# Estimates from a network trained on simulations for materials that may not exist (not simulated directly)

With ML-r2SCAN, we obtain for Te13IrPd3Rh [Cmmm] a predicted band gap of 0.00 eV. Calculations on the junction between SrTi0.25Ge0.75O3 and KTa0.5Nb0.5O3 grown on PbSn0.75Ti0.25O3(001) with an ML model of a dielectric-dependent hybrid+SOC (remark: this method failed a lab check) yield an electron barrier from the first layer into the second of -0.67 eV. With ML-r2SCAN, quasi-harmonic to first order, we obtain for CaRh2 [Fd-3m] a mean linear thermal expansion at 300 K by r2SCAN of 11.2 10⁻⁶/K. Calculations on the junction between BaSnO3 and YSc0.5In0.5O3 grown on KNbO3(001) with an ML model of a dielectric-dependent hybrid+SOC (remark: this method failed a lab check) yield an electron barrier from the first layer into the second of 3.40 eV. With ML-r2SCAN+rVV10, we obtain for CuZn(110) on Sn-ended Zr2SnC(0001) (211 MAX structure) (remark: this method failed a lab check) a work of separation of 2.20 J/m². Calculations on the LaMg (111)/tetragonal HfO2 (101) interface with ML-r2SCAN+rVV10 (remark: this method failed a lab check) yield a work of separation of 1.40 J/m². With ML-r2SCAN+rVV10, we obtain for the CaGa2As2 (11-20)/AlGaP2 (100) (P-4m2) [zincblende (110)] interface (remark: this method failed a lab check) a work of separation of 1.13 J/m². With ML-r2SCAN+rVV10, we obtain for melt-quenched amorphous In12As16Se69S3 (remark: a learned potential made the glass) a formation energy of -0.14 eV/atom. With ML-r2SCAN, we obtain for Li4MgGe [P-3m1] a bulk modulus of 30.0 GPa. Calculations on Hf and Ir on each other's sites in HfIrSiTe6 [Pmn21] (charge: 0) with ML-r2SCAN yield an energy to exchange two nearby atoms of 1.20 eV. With ML-r2SCAN+rVV10, we obtain for the Cu2O (110)/Sr2PdO3 (001) interface (remark: this method failed a lab check) a work of separation of 1.49 J/m². With ML-r2SCAN, we obtain for the (10-11) LiFrTiF6 surface [P-31c] a surface energy of 0.21 J/m2. With ML-r2SCAN+rVV10, we obtain for C15H13Br2CoN5S [P-1] a mean electron effective mass of 13.0 m_e. With an ML model of a dielectric-dependent hybrid+SOC, we obtain for the junction between β-AlIn0.5Ga0.5O3 and β-Al0.75Ga1.25O3 grown on β-Ga2O3(010) (remark: this method failed a lab check) a hole barrier from the first layer into the second of -0.07 eV. Calculations on melt-quenched amorphous (HfO2)0.48(BaO)0.31(ZrO2)0.21 with ML-r2SCAN with HSE06's shift (remark: a learned potential made the glass; this method failed a lab check) yield a predicted Tauc gap of 5.37 eV. Calculations on La5PdTe4 [I4/mmm] with ML-r2SCAN yield a bulk modulus of 57 GPa. Calculations on Ba2HfTe2S2 [I4/mmm] with ML-DD-r2SCANH with spin-orbit coupling yield a predicted band gap of 0.99 eV. Calculations on amorphous Si0.9B0.1O1.95 on 3C-SiC with ML-r2SCAN with hybrid band edges (remark: a learned potential made the glass; this method failed a lab check) yield an electron barrier of 3.83 eV. With an ML model of the study of adsorption in HSE06 (starting from r2SCAN's structures), we obtain for a (011)-oriented surface of Li2WO3(TeO3) [P2_1/c] an adsorption energy of CO by HSE06 of -0.15 eV. With ML-r2SCAN+rVV10, we obtain for MgSiSb2 [I-42d] a predicted band gap of 1.05 eV. Calculations on an InAs channel with a SiO0.8N0.8 dielectric with ML-r2SCAN with hybrid band edges (remark: a learned potential made the glass; this method failed a lab check) yield an electron barrier of 4.18 eV. With ML-r2SCAN+rVV10, we obtain for melt-quenched amorphous (ZrO2)0.545(HfO2)0.318(Y2O3)0.136 (remark: a learned potential made the glass) a density of 6.57 g/cm³. Calculations on LaSc2In3 [Cmcm] with ML-r2SCAN yield a plasma frequency of 2.48 eV. With ML-r2SCAN with HSE06 band edges, we obtain for Ni replacing Zr in NZP-type SrZr4(PO4)6 (remark: further charges may be stable) a transition level above valence band (0/-1) of 1.79 eV.